Estimates for ideal, clean interfaces

1. R-3m NaTlO2(10-14) on P42/mnm MgSb2O6(100): estimated r2SCAN+rVV10 work of separation 0.4 J/m2
2. CsCl-type YbPd(111) grown on tetragonal PbTiO3(100): estimated r2SCAN+rVV10 (remark: this method failed a lab check: work of separation) work of separation 2 J/m2
3. Fm-3m LuS(100) on Fd-3m SrPd2(100): estimated r2SCAN+rVV10 work of separation 2.1 J/m2
4. Fm-3m Ag(111) on Pca21 ZrO2(100): estimated r2SCAN+rVV10 (remark: this method failed a lab check: work of separation) work of separation 0.7 J/m2
5. hexagonal Ho(0001) grown on fcc Al(110): estimated r2SCAN+rVV10 work of separation 2.8 J/m2
6. Fe(110) on ZnTiO3(10−14) (ilmenite structure): estimated r2SCAN+rVV10 (remark: this method failed a lab check: a work of adhesion's change between two substrates) work of separation 1.8 J/m2
7. Fm-3m ZrN(100) on P213 OsSi(100): estimated r2SCAN+rVV10 (remark: this method failed a lab check: work of separation) work of separation 4 J/m2
8. Fd-3m YNi2(100) on Pnma Sr2Ge(100): estimated r2SCAN+rVV10 (remark: this method failed a lab check: work of separation) work of separation 1.7 J/m2
9. tetragonal Zr3Te(101) grown on tetragonal Sn(101): estimated r2SCAN+rVV10 work of separation 2.2 J/m2
10. bcc Ta(100) grown on cubic LaPd3(100): estimated r2SCAN+rVV10 work of separation 4.7 J/m2
11. trigonal BaMg2Bi2(10-11) grown on orthorhombic KAs(001): estimated r2SCAN+rVV10 work of separation 0.4 J/m2
12. MAX-phase Ti2AlN(10-10) grown on WC-type ZrTe(11-20): estimated r2SCAN+rVV10 work of separation 1.3 J/m2
13. Fm-3m CoSi2(111) on Cmcm TiSi2(010): estimated r2SCAN+rVV10 work of separation 3 J/m2
14. rhombohedral Bi(01-15) grown on monoclinic YNbO4(010): estimated r2SCAN+rVV10 (remark: this method failed a lab check: work of separation) work of separation 0.3 J/m2
15. orthorhombic CaTi2O4(021) grown on trigonal TiSe2(0001): estimated r2SCAN+rVV10 work of separation 1.9 J/m2
16. hexagonal Ho(10-10) grown on tetragonal Hf2Ge(112): estimated r2SCAN+rVV10 work of separation 3.1 J/m2
17. tetragonal Ta2B(101) grown on hexagonal Ho(0001): estimated r2SCAN+rVV10 work of separation 3.6 J/m2
18. fcc Rh(111) grown on cubic KMgF3(100): estimated r2SCAN+rVV10 (remark: this method failed a lab check: work of separation) work of separation 0.7 J/m2
19. monoclinic ZrTe3(001) grown on rhombohedral RbErS2(10-14): estimated r2SCAN+rVV10 (remark: this method failed a lab check: work of separation) work of separation 0.4 J/m2
20. Pm-3m LuMg(100) on Im-3m Fe(100): estimated r2SCAN+rVV10 work of separation 3.3 J/m2
21. orthorhombic NbB(010) grown on zircon-type YVO4(100): estimated r2SCAN+rVV10 (remark: this method failed a lab check: work of separation) work of separation 2 J/m2
22. cubic ZrN(100) grown on tetragonal CuAl2(101): estimated r2SCAN+rVV10 work of separation 1.8 J/m2
23. tetragonal Pt3Ge(211) grown on hexagonal Zr(10-10): estimated r2SCAN+rVV10 work of separation 5 J/m2
24. cubic ZnS(110) grown on orthorhombic V2MoO8(010): estimated r2SCAN+rVV10 work of separation 0.7 J/m2